Estimates for ideal, clean interfaces

Crystal; Method; Remark; W_sep [J/m²]
hexagonal PdTe(0001) on a rhombohedral Sr3V2O8(01-12) substrate; ML-estimated r2SCAN+rVV10; this method failed a lab check: work of separation; 0.6
Ru(0001)–TaN-terminated Ta2N(11−21) (ε-Fe2N type) interface; ML-estimated r2SCAN+rVV10; this method has passed no lab check, and failed one on pairs that react; 5.1
monoclinic Ba2ZnO3(001) on a monoclinic Ca3WO6(001) substrate; ML-estimated r2SCAN+rVV10; -; 1.2
hexagonal Ni3N(0001) on a cubic FeCo(110) substrate; ML-estimated r2SCAN+rVV10; -; 4.5
orthorhombic TiB(210) on a cubic BP(100) substrate; ML-estimated r2SCAN+rVV10; this method failed a lab check: work of separation; 4.1
F-43m NiMnSb(110) on Fm-3m CaS(100); ML-estimated r2SCAN+rVV10; this method failed a lab check: work of separation; 0.8
TiN(001)–TiC(110) (rock salt type) interface; ML-estimated r2SCAN+rVV10; this method has passed no lab check, and failed one on pairs that react; 3.1
P6/mmm YSi2(10-10) on Pm-3m Cu3Au(100); ML-estimated r2SCAN+rVV10; -; 3.2
rhombohedral Ni3C(10-14) on a cubic Ir(111) substrate; ML-estimated r2SCAN+rVV10; -; 4.4
cubic TmIn3(100) on a cubic KBr(100) substrate; ML-estimated r2SCAN+rVV10; this method failed a lab check: work of separation; 0.6
cubic Ag(110) on a cubic CdS(100) substrate; ML-estimated r2SCAN+rVV10; this method failed a lab check: work of separation; 1.1
hexagonal Nb2GaC(0001) on a cubic NaCl(100) substrate; ML-estimated r2SCAN+rVV10; this method failed a lab check: work of separation; 0.4
P42/mnm RuO2(100) on F-43m ZnTe(100); ML-estimated r2SCAN+rVV10; this method failed a lab check: work of separation; 0.8
I4/mcm Mo2B(001) on I41md TaP(103); ML-estimated r2SCAN+rVV10; -; 4.2
Pm-3m LaSn3(100) on P4/nmm PrOCl(001); ML-estimated r2SCAN+rVV10; this method failed a lab check: work of separation; 0.4
Pm-3m YPt3(110) on P4mm PbTiO3(100); ML-estimated r2SCAN+rVV10; this method failed a lab check: work of separation; 2
cubic V3Si(110) on a monoclinic Ni3Sn4(001) substrate; ML-estimated r2SCAN+rVV10; -; 3.5
orthorhombic Ag3Sn(100) on a trigonal SrGeTeO6(0001) substrate; ML-estimated r2SCAN+rVV10; this method failed a lab check: work of separation; 0.6
Pm-3m HoMg(100) on I4/mmm Y2BiO2(101); ML-estimated r2SCAN+rVV10; -; 2.3
orthorhombic Co2Si(001) on a tetragonal NbP(103) substrate; ML-estimated r2SCAN+rVV10; -; 3.3
rhombohedral RbLuO2(10-14) on an orthorhombic SrSi6N8(110) substrate; ML-estimated r2SCAN+rVV10; -; 1.3
monoclinic PbTi3O7(100) on a TiO2(101) [I41/amd] substrate; ML-estimated r2SCAN+rVV10; -; 0.9
rhombohedral Bi(0001) on a tetragonal RuO2(100) substrate; ML-estimated r2SCAN+rVV10; -; 0.6
hexagonal Zr(10-11) on a trigonal MgBr2(0001) substrate; ML-estimated r2SCAN+rVV10; this method failed a lab check: work of separation; 0.5